These calculated values have been blurred a little, so none is exact.

The short answer is that the approximate DFT (r2SCAN) diffusion activation energy for diffusion of gold-site copper via gold vacancies in fcc Au is about 0.61 eV.
The approximate DFT (r2SCAN) diffusion activation energy for diffusion of platinum-site titanium via platinum vacancies in fcc Pt (remark: The lowest form has the vacancy as far from the guest as the definition allows, so they may repel, and be kept together only by the definition) is about 2.03 eV.
Note on diffusion of iridium-site silicon via iridium vacancies in fcc Ir: diffusion activation energy with approximate DFT (r2SCAN) is about 2.83 eV.
With the approximate DFT (r2SCAN) functional, the diffusion activation energy for diffusion of gold-site tin via gold vacancies in fcc Au works out to about 0.7 eV.
Method: approximate DFT (r2SCAN); property: diffusion activation energy; structure: diffusion of titanium-site platinum via titanium vacancies in hcp Ti; value: 3.19 eV.
In approximate DFT (r2SCAN), the diffusion activation energy associated with Ti migration by the vacancy mechanism in Au (Fm-3m, fcc, on Au's site, paired with a vacancy of Au) is about 1.7 eV.
Going by approximate DFT (r2SCAN), the diffusion activation energy for diffusion of tungsten-site titanium via tungsten vacancies in bcc W should be about 5.81 eV.
Using approximate DFT (r2SCAN), we find that the diffusion activation energy for diffusion of niobium-site tin via niobium vacancies in bcc Nb is 3.01 eV.
Note that the approximate DFT (r2SCAN) diffusion activation energy for diffusion of aluminum-site gold via aluminum vacancies in fcc Al is about 1.43 eV.
